AgLaSeS (R3m, #160) / ML-r²SCAN+rVV10 / estimated minimum direct energy gap 2.45 eV
LaLu2Al3O9 (R-3c, #167) / ML-HSE / estimated minimum direct energy gap 6.16 eV
Se2GeO4 (Imma) / ML-HSE / estimated minimum direct energy gap 2.62 eV
MgIn4P4S (Imm2, #44) / ML-HSE / estimated minimum direct energy gap 1.77 eV
C3H7Br2CaO2Hg (P2_1/c, #14) / ML-r²SCAN+rVV10 / estimated minimum direct energy gap 3.48 eV
Mg3NiFe2Pd2Mo4O16 (P2/m, #10) / ML-r²SCAN+U / estimated minimum direct energy gap 0.89 eV
Rb2LaPuSe4 (Imm2) / ML-HSE / estimated minimum direct energy gap 2.42 eV
CaNd4CdMg2O12 (P-1, #2) / ML-HSE (remark: 4f levels left out) / estimated minimum direct energy gap 4.60 eV
Ba2SrBe3Ge6Se18 (C2/c) / ML-r²SCAN / estimated minimum direct energy gap 1.92 eV
Cd4OSe2S (I-42m, #121) / ML-HSE06+D3 / estimated minimum direct energy gap 1.29 eV
MnAs4Te5 (I4, #79) / ML-HSE / estimated minimum direct energy gap 0.79 eV
Sr2ZnO2S (R3m) / ML-HSE / estimated minimum direct energy gap 3.84 eV
ZnNi2MoO6 (Pnnm, #58) / ML-r²SCAN+U / estimated minimum direct energy gap 2.00 eV
CaTi3(BS3)4 (C2) / ML-r²SCAN+U / estimated minimum direct energy gap 0.79 eV
ordered AlGe2SbTe2.5S2.5 (P-1, #2) / ML-r²SCAN / estimated minimum direct energy gap 1.00 eV
Pa6Sn6S14O7 (P21/c) / ML-HSE / estimated minimum direct energy gap 1.40 eV
SrIn2Se2S2 (C2/m, #12) / ML-PBE0 / estimated minimum direct energy gap 3.04 eV
ordered CsNa4.5Li0.5AlSb3 (P-1, #2) / ML-HSE / estimated minimum direct energy gap 1.43 eV
BaCa4ZnI12 (C2/c, #15) / ML-HSE / estimated minimum direct energy gap 3.91 eV
I5H11Cl3AlLi (P-1, #2) / ML-HSE / estimated minimum direct energy gap 4.19 eV
Cr3BiTe3S6 (R-3, #148) / ML-r²SCAN / estimated minimum direct energy gap 0.62 eV
In2AlSbSe3 (Cm, #8) / ML-HSE / estimated minimum direct energy gap 1.13 eV
BaHf6Ni3Sb4O23 (R-3m, #166) / ML-r²SCAN+U+rVV10 / estimated minimum direct energy gap 2.33 eV
Ag2BaSnS4 (Pmn2_1, #31) / ML-HSE06+D3 / estimated minimum direct energy gap 1.92 eV
ordered BaSe0.2S0.8 (P2, #3) / ML-HSE06+D3 / estimated minimum direct energy gap 3.10 eV
Ta2GeMo2CO12 (P-3c1, #165) / ML-r²SCAN+U / estimated minimum direct energy gap 1.60 eV
Hf3Sb4 (I-43d, #220) / ML-HSE / estimated minimum direct energy gap 0.51 eV
Sr6Mg2Sn4As2Se13 (Cmc21) / ML-r²SCAN / estimated minimum direct energy gap 1.04 eV
ScMoN3 (Pna21) / ML-r²SCANh / estimated minimum direct energy gap 2.21 eV
Y18MnMo5O36 (P-1, #2) / ML-HSE / estimated minimum direct energy gap 1.88 eV
SrAcInO4 (Pca2_1, #29) / ML-HSE / estimated minimum direct energy gap 4.12 eV
C3H12GaP (P2_1/m, #11) / ML-r²SCAN+rVV10 / estimated minimum direct energy gap 5.53 eV